{"compound": "interface of In0.625Ga0.375As0.875P0.125 with InxGa1−xAs (x = 0.4375), pseudomorphic on InP(001)", "method": "ML-HSE06 + SOC", "remark": "this method failed a lab check", "conduction band offset (In0.4375Ga0.5625As relative to In0.625Ga0.375As0.875P0.125) [eV]": 0.03}
{"compound": "Hg0.25Zn0.625Cd0.125S/In0.125Ga0.875As on GaAs(110)", "method": "ML-HSE06 + SOC", "remark": "this method failed a lab check", "conduction band offset (In0.125Ga0.875As relative to Hg0.25Zn0.625Cd0.125S) [eV]": 0.34}
{"compound": "interface of CdS1−xSex (x = 0.5625) with InxAl1−xAs (x = 0.5625), pseudomorphic on In0.625Al0.375As(001)", "method": "ML-HSE06 + SOC", "remark": "this method failed a lab check", "conduction band offset (In0.5625Al0.4375As relative to CdS0.4375Se0.5625) [eV]": 0.45}
{"compound": "interface of ZnO with AlxGa1−xN (x = 0.6875), pseudomorphic on ZnO(10−10)", "method": "ML-HSE06 + SOC", "remark": "this method failed a lab check", "conduction band offset (Al0.6875Ga0.3125N relative to ZnO) [eV]": 1.02}
{"compound": "interface of GaSb with In0.4375Ga0.5625As0.125Sb0.875, pseudomorphic on GaSb(001)", "method": "ML-HSE06 + SOC", "remark": "this method failed a lab check", "conduction band offset (In0.4375Ga0.5625As0.125Sb0.875 relative to GaSb) [eV]": -0.26}
{"compound": "CdS0.125Te0.875/Hg0.375Cd0.625Se0.5625Te0.4375 on ZnTe(110)", "method": "ML-HSE06 + SOC", "remark": "this method failed a lab check", "conduction band offset (Hg0.375Cd0.625Se0.5625Te0.4375 relative to CdS0.125Te0.875) [eV]": -0.73}
{"compound": "interface of ZnxCd1−xSe (x = 0.375) with Zn0.9375Mg0.0625Se0.0625Te0.9375, pseudomorphic on InP(001)", "method": "ML-HSE06 + SOC", "remark": "this method failed a lab check", "conduction band offset (Zn0.9375Mg0.0625Se0.0625Te0.9375 relative to Zn0.375Cd0.625Se) [eV]": 1.24}
{"compound": "interface of AlxGa1−xAs (x = 0.75) with AlAs, pseudomorphic on AlAs0.75P0.25(001)", "method": "ML-HSE06 + SOC", "remark": "this method failed a lab check", "conduction band offset (AlAs relative to Al0.75Ga0.25As) [eV]": -0.14}
{"compound": "interface of InxAl1−xAs (x = 0.6875) with In0.5Al0.5As0.5Sb0.5, pseudomorphic on InP(110)", "method": "ML-HSE06 + SOC", "remark": "this method failed a lab check", "conduction band offset (In0.5Al0.5As0.5Sb0.5 relative to In0.6875Al0.3125As) [eV]": 0.41}
{"compound": "CdS0.125Se0.875/MgSe0.9375Te0.0625 on MgS0.0625Se0.9375(001)", "method": "ML-HSE06 + SOC", "remark": "this method failed a lab check", "conduction band offset (MgSe0.9375Te0.0625 relative to CdS0.125Se0.875) [eV]": 1.28}
{"compound": "In0.25Ga0.75As/ZnS0.3125Se0.4375Te0.25 on GaAs(001)", "method": "ML-HSE06 + SOC", "remark": "this method failed a lab check", "conduction band offset (ZnS0.3125Se0.4375Te0.25 relative to In0.25Ga0.75As) [eV]": 0.43}
{"compound": "interface of InxGa1−xAs (x = 0.75) with In0.9375Al0.0625As0.6875P0.3125, pseudomorphic on GaAs(001)", "method": "ML-HSE06 + SOC", "remark": "this method failed a lab check", "conduction band offset (In0.9375Al0.0625As0.6875P0.3125 relative to In0.75Ga0.25As) [eV]": 0.17}
{"compound": "interface of InxAl1−xAs (x = 0.8125) with Hg0.1875Zn0.6875Cd0.125Se, pseudomorphic on InAs(001)", "method": "ML-HSE06 + SOC", "remark": "this method failed a lab check", "conduction band offset (Hg0.1875Zn0.6875Cd0.125Se relative to In0.8125Al0.1875As) [eV]": 0.11}
{"compound": "interface of Al0.6875Ga0.3125As0.75P0.25 with Al0.875Ga0.125As0.625Sb0.375, pseudomorphic on InP(001)", "method": "ML-HSE06 + SOC", "remark": "this method failed a lab check", "conduction band offset (Al0.875Ga0.125As0.625Sb0.375 relative to Al0.6875Ga0.3125As0.75P0.25) [eV]": 0.30}
{"compound": "interface of InxGa1−xAs (x = 0.75) with InAs0.1875P0.625Sb0.1875, pseudomorphic on GaSb(001)", "method": "ML-HSE06 + SOC", "remark": "this method failed a lab check", "conduction band offset (InAs0.1875P0.625Sb0.1875 relative to In0.75Ga0.25As) [eV]": 0.31}
{"compound": "CdSe0.9375Te0.0625/In0.25Al0.75Sb on ZnSe(001)", "method": "ML-HSE06 + SOC", "remark": "this method failed a lab check", "conduction band offset (In0.25Al0.75Sb relative to CdSe0.9375Te0.0625) [eV]": 0.67}
{"compound": "interface of Zn0.375Cd0.625S0.0625Se0.9375 with Zn0.8125Mg0.1875Se0.8125Te0.1875, pseudomorphic on InP(001)", "method": "ML-HSE06 + SOC", "remark": "this method failed a lab check", "conduction band offset (Zn0.8125Mg0.1875Se0.8125Te0.1875 relative to Zn0.375Cd0.625S0.0625Se0.9375) [eV]": 0.61}
{"compound": "interface of InAs with In0.25Ga0.75As0.375Sb0.625, pseudomorphic on GaAs(001)", "method": "ML-HSE06 + SOC", "remark": "this method failed a lab check", "conduction band offset (In0.25Ga0.75As0.375Sb0.625 relative to InAs) [eV]": 0.62}
{"compound": "interface of In0.6875Ga0.3125As0.5625P0.4375 with In0.5625Ga0.4375As0.9375P0.0625, pseudomorphic on InP(001)", "method": "ML-HSE06 + SOC", "remark": "this method failed a lab check", "conduction band offset (In0.5625Ga0.4375As0.9375P0.0625 relative to In0.6875Ga0.3125As0.5625P0.4375) [eV]": -0.11}
{"compound": "Al0.9375Ga0.0625P/Al0.25Ga0.75As on GaAs0.4375P0.5625(001)", "method": "ML-HSE06 + SOC", "remark": "this method failed a lab check", "conduction band offset (Al0.25Ga0.75As relative to Al0.9375Ga0.0625P) [eV]": 0.58}
{"compound": "interface of Si1−xGex (x = 0.78125) with InxGa1−xP (x = 0.625), pseudomorphic on Si0.875Ge0.125(110)", "method": "ML-HSE06 + SOC", "remark": "this method failed a lab check", "conduction band offset (In0.625Ga0.375P relative to Si0.21875Ge0.78125) [eV]": 0.05}
{"compound": "interface of AlxGa1−xP (x = 0.6875) with Al0.25Ga0.75As0.1875P0.8125, pseudomorphic on GaAs(001)", "method": "ML-HSE06 + SOC", "remark": "this method failed a lab check", "conduction band offset (Al0.25Ga0.75As0.1875P0.8125 relative to Al0.6875Ga0.3125P) [eV]": 0.23}
{"compound": "In0.5625Ga0.4375As0.6875Sb0.3125/In0.625Al0.3125Ga0.0625As on GaSb(110)", "method": "ML-HSE06 + SOC", "remark": "this method failed a lab check", "conduction band offset (In0.625Al0.3125Ga0.0625As relative to In0.5625Ga0.4375As0.6875Sb0.3125) [eV]": 0.08}
{"compound": "GaAs0.3125Sb0.6875/InP on Al0.5625Ga0.4375Sb(001)", "method": "ML-HSE06 + SOC", "remark": "this method failed a lab check", "conduction band offset (InP relative to GaAs0.3125Sb0.6875) [eV]": -0.05}